compound  symmetry  method  remark  result
EuH2O4Zr  P3121, trigonal  ML-PBEsol+U  -  ε(0) 16.9
CoNdO6Te  P6322, hexagonal  ML-r2SCAN, quasi-harmonic to first order  -  direction-averaged linear expansion coefficient αL(300 K) computed with the r2SCAN functional 4.1 ppm/K
film of rhombohedral Ca2AsI(10-14) on tetragonal Ba2SnO4(001)  -  ML-r2SCAN+rVV10 with HSE06 band edges  -  valence band offset Ev(Ca2AsI) − Ev(Ba2SnO4) 2.70 eV
TiAl2 on top of CdZnTe2(001)  -  ML-r2SCAN with HSE06 band edges  this method failed a lab check  Ec − EF at the interface 0.69 eV